# Output of a DFT surrogate for real and hypothetical materials

When RaCu2S2 in P2221 is calculated with ML-r²SCAN, the K0 is 54 GPa.

When Ga2La2Ru in C2/m is calculated with ML-r²SCAN, the K0 is 64 GPa.